Output of a DFT surrogate (not simulated directly):

K₃Mg(CO₃)₂Cl (P4/mmm) / ML-DFT-r2SCAN / maximum phonon gap width Δω_max: 338 cm-1
interface between Os(0001) and N-terminated ε-TaN-structured TaN(112̄1) / ML-r²SCAN+rVV10 (remark: this method failed a lab check) / interfacial work of adhesion (bounded above by 2γ of the metal): 3.47 J m-2